Estimates, from a fitted model

# ML-estimated highest optical mode frequency [cm⁻¹]; ML-estimated Debye temperature Θ_D [K]; ML-estimated modulus of elasticity [GPa]
O6Pb2TeZn, 727 290 120
Sn2Bi2O7, 728 410 200
AlBaGeH4Rb3, 1163 190 26
CoSnS3, 359 280 70
SmFeSbO, 441 270 110
N13V6, 874 820 410
GdFeIrO6, 721 380 150
Lu0.995Sm0.005VO4, 900 410 150
Mg2O4Zn (space group No. 141), 676 630 200
Cr2PbS4 (space group No. 227), 381 260 80
Ag3ClSe, 229 150 31
Eu2Si2O7 (europium disilicate), 979 430 150
CaO7SrTa2 (space group No. 71), 908 430 200
Cd2Cl6Mn, 262 190 29
Ge4Nd4O22V5, 830 480 170
HfSiTe4, 371 180 45
BaKP, 202 200 34
Ta6Cu3Si2O22, 1020 460 210
ClMnSe2, 289 180 31
Bi0.95Cu0.05TeI, 156 120 27
Br10Ca3Cs2Pt, 245 130 18
I2NiO10Sr2Te4 (space group No. 2), 718 230 53
Mn4PrSb12, 205 250 90
Mn0.46Fe0.54GeO3, 822 450 120
CoO4ScZn, 666 560 200
Ag3Ir2O8RbSi, 886 260 80
Rb3NaW2O8, 936 230 38
BaCd3Ge4O12, 868 370 100
Ba2OsSe6Sr, 246 170 43
PrNbO4 (praseodymium niobate), 808 390 130
Hf13Te24, 185 170 49
Ba6Mn0.35Zn6.65F26, 504 310 66